formula & symmetry & functional & incompressibility [GPa] \\
\hline
La$_9$Sn$_3$Pt$_2$Se$_6$S$_4$ & C2/m & ML-r2SCAN+rVV10 & 66 \\
KCo$_2$Ge$_2$ & P$\bar{1}$ & ML-r2SCAN & 36.9 \\